Machine-learning estimates, not calculations

Crystal	Method	Remark	Result
Al(111)/tetragonal zirconia-type ZrO<sub>2</sub>(101) interface	ML-estimated r2SCAN+rVV10	this method failed a lab check: a work of adhesion's change between two substrates	reversible work per unit area to separate the interface into two free surfaces 1.02 J/m²
P-6m2 NbN(10-10) on P4mm PbTiO3(210)	ML-estimated r2SCAN+rVV10	this method failed a lab check: work of separation	work per unit area to separate the interface into two free surfaces 1.12 J/m²
tetragonal CrO<sub>2</sub>(100) on rhombohedral Ni<sub>3</sub>C(01-12)	ML-estimated r2SCAN+rVV10	-	work per unit area to separate the interface into two free surfaces 2.46 J/m²
Os(0001)/baddeleyite-type ZrO<sub>2</sub>(−111) interface	ML-estimated r2SCAN+rVV10	this method failed a lab check: a work of adhesion's change between two substrates	reversible work per unit area to separate the interface into two free surfaces 1.56 J/m²
cubic CeO<sub>2</sub>(110) on half-Heusler ThNiSn(110)	ML-estimated r2SCAN+rVV10	-	work per unit area to separate the interface into two free surfaces 1.79 J/m²
Pnma Pt2Ge3(201) on P63/mmc Be(10-10)	ML-estimated r2SCAN+rVV10	-	work per unit area to separate the interface into two free surfaces 2.58 J/m²
L21 Co<sub>2</sub>MnAl(111) on hexagonal PbI<sub>2</sub>(0001) [4H polytype]	ML-estimated r2SCAN+rVV10	this method failed a lab check: work of separation	work per unit area to separate the interface into two free surfaces 0.89 J/m²
I4/m Nb21S8(110) on P63/mmc Er(10-10)	ML-estimated r2SCAN+rVV10	-	work per unit area to separate the interface into two free surfaces 3.13 J/m²
orthorhombic YAlO<sub>3</sub>(001) on cubic PbSe(110)	ML-estimated r2SCAN+rVV10	-	work per unit area to separate the interface into two free surfaces 0.76 J/m²
cubic Mo<sub>3</sub>Ga(110) on TaN(10-10) [P-6m2]	ML-estimated r2SCAN+rVV10	-	work per unit area to separate the interface into two free surfaces 3.33 J/m²
rock-salt InTe(110) on cubic AcH<sub>2</sub>(110)	ML-estimated r2SCAN+rVV10	-	work per unit area to separate the interface into two free surfaces 1.73 J/m²
orthorhombic YF<sub>3</sub>(101) on tetragonal AgAuF<sub>4</sub>(112)	ML-estimated r2SCAN+rVV10	-	work per unit area to separate the interface into two free surfaces 0.65 J/m²
α-V<sub>3</sub>S(110) on trirutile MgSb<sub>2</sub>O<sub>6</sub>(100)	ML-estimated r2SCAN+rVV10	this method failed a lab check: work of separation	work per unit area to separate the interface into two free surfaces 3.4 J/m²
orthorhombic MoP<sub>2</sub>(021) on NaCl-type TbTe(100)	ML-estimated r2SCAN+rVV10	-	work per unit area to separate the interface into two free surfaces 1.55 J/m²
cubic Ag<sub>3</sub>PO<sub>4</sub>(110) on tetragonal Pb<sub>2</sub>ZrTiO<sub>6</sub>(100) [perovskite (110)]	ML-estimated r2SCAN+rVV10	-	work per unit area to separate the interface into two free surfaces 1.38 J/m²
MAX-phase Ti<sub>2</sub>AlN(0001) on AlB2-type YSi<sub>2</sub>(10-11)	ML-estimated r2SCAN+rVV10	-	work per unit area to separate the interface into two free surfaces 3.46 J/m²
I4/mmm NbPd3(101) on R-3m KNdS2(0001)	ML-estimated r2SCAN+rVV10	this method failed a lab check: work of separation	work per unit area to separate the interface into two free surfaces 0.65 J/m²
scheelite CaWO<sub>4</sub>(001) on cubic NaCl(110)	ML-estimated r2SCAN+rVV10	-	work per unit area to separate the interface into two free surfaces 0.33 J/m²
P63/mmc Zr(0001) on Pnma SrNbO3(010)	ML-estimated r2SCAN+rVV10	-	work per unit area to separate the interface into two free surfaces 2.92 J/m²
cubic RuAl(110) on orthorhombic Na<sub>2</sub>PtO<sub>2</sub>(011)	ML-estimated r2SCAN+rVV10	this method failed a lab check: work of separation	work per unit area to separate the interface into two free surfaces 0.81 J/m²
orthorhombic Ni<sub>2</sub>Ge(100) on hexagonal WN(10-12)	ML-estimated r2SCAN+rVV10	-	work per unit area to separate the interface into two free surfaces 3.88 J/m²
NiAl(110)/anatase-type TiO<sub>2</sub>(101) interface	ML-estimated r2SCAN+rVV10	this method failed a lab check: a work of adhesion's change between two substrates	reversible work per unit area to separate the interface into two free surfaces 0.85 J/m²
perovskite GdGaO<sub>3</sub>(100) on cubic CuI(110)	ML-estimated r2SCAN+rVV10	-	work per unit area to separate the interface into two free surfaces 0.3 J/m²
Re(0001)/TiAl-terminated Ti<sub>3</sub>AlC(001) interface	ML-estimated r2SCAN+rVV10	this method has passed no lab check, and failed one on pairs that react	reversible work per unit area to separate the interface into two free surfaces 4.02 J/m²